Machine-learning estimates for known or invented materials

| crystal | space group | method | remark | result |
|---|---|---|---|---|
| Ba$_2$YAlO$_5$ | Cmc2$_1$ | ML-r²SCAN shifted to the HSE06 gap | - | absorption threshold for vertical transitions at α = 1 μm⁻¹ 5.30 eV |
| CdB2Te2Se2 | C2 | ML-r²SCAN+rVV10 | - | mean sound velocity v$_m$ 2.49 km s⁻¹ |
| RbKHfS$_3$ | C2/c | ML-HSE06 | - | predicted energy gap including spin-orbit interaction 3.18 eV |
| Y$_2$MnLi$_6$ | Fm-3m | ML-r²SCAN | - | current spin polarisation P -2 % |
| La$_{12}$Bi$_3$Te$_2$As$_6$Se | R-3m | ML-HSE06 | - | predicted energy gap including spin-orbit interaction 0.00 eV |
| AgFe$_2$Se$_3$ | P2$_1$/c | ML-r²SCAN shifted to the HSE06 gap | - | absorption threshold for vertical transitions at α = 1 μm⁻¹ 1.95 eV |
| TbMnC$_2$ | Amm2 | ML-r²SCAN | 4f moments left out | current spin polarisation P 2 % |
| Ce$_3$InTe | P2$_1$/m | ML-r²SCAN | - | average volume per atom 31.6 Å³/atom |